Learned estimates of DFT results for real and hypothetical materials (not calculations):

ML-r2SCAN meta-GGA run on W₃Al₇Ba₇N₇O₁₂ in Pca2₁ finished: max. thickness-mode k² = 0.3 %
ML-r2SCAN meta-GGA run on Sr₃P₄ in Fdd2 finished: max. thickness-mode k² = 0.3 %
ML-r2SCAN meta-GGA run on Ga₆Sr₁₀BrClO₁₈ in Cc finished: max. thickness-mode k² = 0.8 %
ML-r2SCAN+rVV10 and r2SCAN run on BaZnS2 in I-42d finished: max. thickness-mode k² = 2.4 %
ML-r2SCAN+rVV10 and r2SCAN run on Zr₃O₅Se in Cmc2₁ finished: max. thickness-mode k² = 1.6 %
ML-r2SCAN meta-GGA run on GaVS4 in I-4 finished: max. thickness-mode k² = 0.3 %
ML-r2SCAN+rVV10 and r2SCAN run on PtSeO in P3m1 finished: max. thickness-mode k² = 10.0 %
ML-r2SCAN meta-GGA run on CdNiGePtSeS3 in P3m1 finished: max. thickness-mode k² = 1.0 %
ML-r2SCAN+rVV10 and r2SCAN run on AgGa3P2Te2 in P-4m2 finished: max. thickness-mode k² = 0.1 %
ML-r2SCAN+U and HSE06 run on CoP₉Pd₂Cl₃O₂₇ in Pmn2₁ finished: max. thickness-mode k² = 0.7 %
ML-r2SCAN+rVV10 and r2SCAN run on TaAg₃Te₂S₂ in Cmm2 finished: max. thickness-mode k² = 0.7 %
ML-r2SCAN+rVV10 and r2SCAN run on GaNaGe₂Se₆ in C2 finished: max. thickness-mode k² = 1.9 %
ML-r2SCAN+rVV10 and r2SCAN run on VAg₃Se₂S₂ in Cmm2 finished: max. thickness-mode k² = 0.7 %
ML-r2SCAN+U and HSE06 run on Zr₂PaFe₃Sr₃O₁₄ in P321 finished: max. thickness-mode k² = 0.4 %
ML-r2SCAN and HSE06 run on PtCu₂F₈ in I222 finished: max. thickness-mode k² = 0.2 %
ML-r2SCAN+rVV10 and r2SCAN run on Sn₃O₅S in Cmc2₁ finished: max. thickness-mode k² = 7.0 %